Machine-learning estimates, not calculations

ML-estimated HSE06 gives a complex of magnesium on the carbon site and substitutional antimony on the silicon sublattice in 4H-SiC a binding energy of the +3 complex of -0.26 eV.
surrogate HSE06 predicts that B on Hf's site next to interstitial Cr in ferroelectric orthorhombic HfO2 has a pair binding energy at total charge +3 of 3.21 eV.